amorphous Ge49Te25Se26 was studied in ML-r²SCAN+rVV10 (remark: a learned potential made the glass), where its formation energy equals 0.0 eV/atom.
Mo solute in Pd at 600 K was studied in ML-r²SCAN, where its free energy of segregation to grain boundaries equals -0.2 eV.
Within ML-r²SCAN, Zr8SiPdC3 (Cm) is found to have a resistivity at 300 K of 108 μΩ cm.
the Li3La4Bi3H8S8 (11-20) surface (P3m1, No. 156) was studied in ML-r²SCAN, where its adsorption energy of H by r2SCAN equals 0.2 eV.
ZnS(0001)A [P6_3mc] [4H polytype] on CaZn2P2(0001) [P-3m1] was studied in ML-r²SCAN+rVV10 with HSE06 band edges, where its valence offset (film less substrate) equals -1.5 eV.
Within ML-r²SCAN with HSE06 band edges, the RhSi/diamond(111) contact (remark: this method failed a lab check) is found to have an electron barrier of 4.5 eV.
RuCoSi (ruthenium cobalt silicide) (Cmmm, No. 65) was studied in ML-r²SCAN, where its plasma frequency equals 3.8 eV.
Ag diffusion via vacancies in Ag2MgSiTe4 (I-42m, No. 121) (ion charge: 1, path: the easiest) was studied in ML-r²SCAN+rVV10 on a learned potential's paths, where its migration barrier equals 0.6 eV.
Within ML-HSE06 on a learned potential's paths, Mg diffusion via vacancies in magnesium zirconate (MgZrO3) (Pm-3m, No. 221) (ion charge: 2, path: the easiest) is found to have a migration barrier of 1.2 eV.
Ba12RhPt5 (C2/m) was studied in ML-r²SCAN+rVV10, where its plasma frequency equals 2.2 eV.
CuAu2TaS4 (P-42m) was studied in ML-HSE06, where its predicted band gap equals 2.0 eV.
intermetallic Y6Ir2In (Immm, No. 71) was studied in ML-r²SCAN, where its plasma frequency equals 1.6 eV.
amorphous Sn-Si-Ga-O (cation ratio Sn:Si:Ga = 75:14:11) was studied in ML-r²SCAN (remark: a learned potential made the glass), where its static dielectric constant equals 13.
Within ML-r²SCAN, La10SiSn2Rh (P-6m2, No. 187) is found to have a resistivity at 300 K of 213 μΩ cm.
Within ML-r²SCAN, the Pt/AlSb(110) contact is found to have an interface energy of -2.9 J/m².
Within ML-r²SCAN+rVV10, TlMgAsSe3 (Pmn2_1, No. 31) (temperature: 300) is found to have a mean lattice thermal conductivity with one isotope of each element at 300 K by the Boltzmann equation in r2SCAN of 0.5 W/(m K).
Within ML-RPBE, a (11-20) slab of Co2FeSi3 (cobalt iron silicide) (P6_3/mmc, No. 194) is found to have an adsorption energy of OH by RPBE of -0.5 eV.
Within ML-HSE06, O_Sb in MgSnSb2 (magnesium tin antimonide) (I-42d, No. 122) (remark: further charges may be stable) is found to have a transition level above valence band (+1/0) of 0.2 eV.
intermetallic Sc8CuZn2 (C2/m, No. 12) was studied in ML-r²SCAN, where its bulk modulus equals 68 GPa.
amorphous Ni-Ti-Au-Pt (27 at.% Ti, 15 at.% Au and 13 at.% Pt, balance Ni) was studied in ML-r²SCAN (remark: a learned potential made the glass), where its formation energy equals -0.4 eV/atom.
Within ML-r²SCAN, KAlBr2 (potassium aluminum bromide) (Cmcm, No. 63) is found to have a static dielectric constant of 8.
Within ML-r²SCAN, a (001) slab of TbMnSi (terbium manganese silicide) (P4/nmm, No. 129) is found to have a surface energy of 0.9 J/m2.
HfSe3(10-1) [P2_1/m] on CdSe(110) [F-43m] was studied in ML-r²SCAN+rVV10 with HSE06 band edges, where its valence offset (film less substrate) equals 0.9 eV.
amorphous Al63Nb26Zn11 oxide was studied in ML-r²SCAN+rVV10 (remark: a learned potential made the glass), where its Young's modulus equals 126 GPa.
Nb2B3(111) [Cmcm] on Cu(111) [Fm-3m], coincidence cell 3 was studied in ML-r²SCAN+rVV10 (remark: this method failed a lab check), where its work of separation equals 3.3 J/m².
Nb2MgAl3 (P63/mmc) was studied in ML-r²SCAN, where its shear modulus equals 98 GPa.
Within ML-r²SCAN+rVV10 with HSE06 band edges, single-layer phosphorene on a CoSi2(110) electrode (remark: this method failed a lab check) is found to have an electron barrier of 0.6 eV.
Within ML-r²SCAN, Ga2Ge6As3Pt (Pbca, No. 61) is found to have a bulk modulus of 79 GPa.
Within ML-r²SCAN, CeIr2Si (cerium iridium silicide) (I4_1/amd, No. 141) is found to have a shear modulus of 62 GPa.
Within ML-r²SCAN+rVV10, RbDyZnSe3 (rubidium dysprosium zinc selenide) (Cmcm, No. 63) (calculated at 300 K) is found to have an isotopically pure lattice thermal conductivity of 1.6 W/(m K).
Within ML-r²SCAN with HSE06's shift, amorphous Ge21.6Ga15O59N4.4 (remark: a learned potential made the glass; this method failed a lab check) is found to have a predicted Tauc gap of 3.7 eV.
Y4GaAlO (Cmcm) was studied in ML-r²SCAN, where its predicted band gap equals 0.0 eV.